Estimates from a network trained on simulations for real and hypothetical materials (not calculations):

Task: estimate the ML-r2SCAN result for the (101) facet of Ti2Sb2O in P4/mmm.
Answer: specific surface energy 0.36 J/m²

Q: What does ML-r2SCAN give for Pt2CuSn in I4/mmm?
A: The bare plasma frequency ωpl is 7.14 eV.

Task: estimate the ML-HSE06 with spin–orbit coupling result for the junction between ZnS1−xTex (x = 0.75) and Hg0.5625Zn0.4375Se0.6875Te0.3125 (substrate: ZnTe(001)) (remark: this method failed a lab check).
Answer: VBO (ZnS0.25Te0.75 relative to Hg0.5625Zn0.4375Se0.6875Te0.3125) 0.06 eV

Q: What does ML-HSE06 with spin–orbit coupling give for the junction between InAs1−xPx (x = 0.875) and AlxGa1−xAs (x = 0.4375) (substrate: GaAs(110)) (remark: this method failed a lab check)?
A: The VBO (InAs0.125P0.875 relative to Al0.4375Ga0.5625As) is 0.12 eV.

Q: What does ML-r2SCAN give for the (10-10) facet of Mo2ReC3 in R32?
A: The E_vac − EF is 4.82 eV.

Task: estimate the ML-r²SCAN+rVV10 with HSE06 band edges result for an YAg(110)/tetragonal PbTiO3(100) stack (remark: this method failed a lab check).
Answer: Schottky barrier to the conduction band 0.20 eV

Q: What does ML-HSE06 give for Mg3Sc2N4 in P63/mmc?
A: The estimated energy band gap is 2.04 eV.

Task: estimate the ML-r2SCAN result for NbIr6Ni5 in Cmmm.
Answer: bare plasma frequency ωpl 4.16 eV

Task: estimate the ML model of a calculation of effective masses (r²SCAN on HSE06's structure, without spin-orbit coupling) result for AgMg2BS4 in Pmn21.
Answer: direction-averaged hole mass 1.80 m_e

Task: estimate the ML-r2SCAN result for largely disordered Zn3Ir on amorphous HfSiO4 with 4.5 O/nm² between them (remark: a learned potential made the glass; this method failed a lab check).
Answer: eWF 4.98 eV

Task: estimate the ML-r²SCAN with hybrid band edges, after melting in r²SCAN result for amorphous Y0.7Ga0.3O1.5 on InP (remark: this method failed a lab check).
Answer: conduction-band offset ΔEc (Y0.7Ga0.3O1.5 relative to InP) 2.02 eV

Q: What does ML-r²SCAN+rVV10 give for a film of AgGaS2(101) on GaSb(100) (remark: this method failed a lab check)?
A: The work of separation (WoS) is 0.78 J/m².